Within an ML model of the study of a defect (r2SCAN, against HSE06's band edges), carbon incorporated on the oxygen sublattice in tetragonal barium titanate (P4mm, #99) (remark: further charges may be stable) is found to have a defect formation energy at mid-gap under the most favorable growth conditions of 2.36 eV.
Within ML-r2SCAN+rVV10 with HSE06 band edges, the Immm LiC (112)/Pn-3m Cu2O (110) heterojunction is found to have a hole barrier from LiC into Cu2O of -2.38 eV.
amorphous silver-antimony-tellurium (21 at.% Ag, 6 at.% Sb and 73 at.% Te) was studied in ML-r2SCAN+rVV10 (remark: a learned potential made the glass), where its ΔE_f equals 0.06 eV per atom.
GaAs0.3125Sb0.6875/In0.25Ga0.75As on In0.125Al0.875As(001) was studied in ML-HSE06+SOC (remark: this method failed a lab check), where its hole barrier from GaAs0.3125Sb0.6875 into In0.25Ga0.75As equals 0.74 eV.
Within ML-r2SCAN+rVV10, amorphous Sn55Bi18In15Nb12 oxide (remark: a learned potential made the glass) is found to have a mass density ρ_m of 6.74 g/cm³.
amorphous gallium-germanium-tellurium-selenium (10 at.% Ga, 32 at.% Ge, 22 at.% Te and 36 at.% Se) was studied in ML-r2SCAN+D3 (remark: a learned potential made the glass), where its formation energy E_f equals -0.17 eV per atom.
Within ML-r2SCAN+rVV10 with HSE06 band edges, the P2_1/c HfO2 (11-1)/Fm-3m BaO (100) heterojunction is found to have a hole barrier from HfO2 into BaO of -1.69 eV.
Germanium incorporated on the nitrogen sublattice in hexagonal copper(I) thiocyanate (P6_3mc, #186) was studied in ML-HSE06 (remark: further charges may be stable), where its E(0/-1) - E_VBM equals 1.46 eV.
monoclinic K2Ni2O6Te (C2/m, #12) was studied in ML-r2SCAN+U, where its effective mass of electrons equals 0.51 m0.
Within ML-HSE06, monoclinic Ba5O15Sn2Zr3 (C2, #5) is found to have an optical dielectric constant of 4.06.
a two-layer GeS2 slab was studied in ML-r2SCAN+rVV10 (remark: this method failed a lab check), where its work of separation W_sep equals 0.243 J m-2.
Within ML-r2SCAN, triclinic NiO6Sr2Te (P-1, #2) is found to have a m_h* of 2.05 m0.
Within ML-r2SCAN+U, MgNi3O6 (R3) is found to have an incompressibility of 196 GPa.
the crystalline Pt3Ta/Al2O3 interface was studied in ML-r2SCAN (remark: a learned potential made the glass), where its unrelaxed W_sep equals 2.57 J m-2.
trigonal GaSmTe9Ti3 (P-3, #147) was studied in ML-r2SCAN (remark: without LO-TO splitting), where its ω_max(Γ) equals 259 cm^-1.
Within ML-r2SCAN, orthorhombic Sc5Sn6Ti5 (Amm2, #38) is found to have a formation enthalpy of -0.58 eV per atom.
Manganese incorporated on the gallium sublattice in orthorhombic AlGa2N3 (Imm2, #44) was studied in ML-DD-RSH-CAM (remark: further charges may be stable), where its E(+1/0) - E_VBM equals 1.07 eV.
Within ML-r2SCAN+U+rVV10, hexagonal rubidium cobalt fluoride (P6_3/mmc, #194) (temp. 300 K) is found to have a κ_lat without phonon-isotope scattering of 2.69 W/m·K.
Cs6V2TeSO16 (Cm) was studied in ML-r2SCAN, where its effective mass of electrons equals 11.2 m0.
orthorhombic K2Pd3S4 (Fmmm, #69) (temperature: 300) was studied in ML-r2SCAN, where its average lattice thermal conductivity κ_L at 300 K without isotope scattering (Boltzmann transport equation, r2SCAN) equals 1.76 W/m·K.
a (001)-oriented tetragonal Ca6LaN5W4 surface (P4/mmm, #123) was studied in ML-r2SCAN, where its specific surface energy equals 0.53 J m-2.
a-Si-La-O (cation ratio Si:La = 74:26) was studied in an ML model of a learned potential, where its ρ_mass equals 3.32 g/cm³.
Within ML-r2SCAN, cobalt-silicon-boron metallic glass (66 at.% Co, 15 at.% Si and 19 at.% B) (remark: a learned potential made the glass; the modulus is about 15% above a fully relaxed glass's) is found to have an elastic modulus (E) of 191 GPa.
monolayer PtTe2 on TaC(100) was studied in ML-r2SCAN+rVV10, where its unrelaxed work of adhesion equals 0.96 J m-2.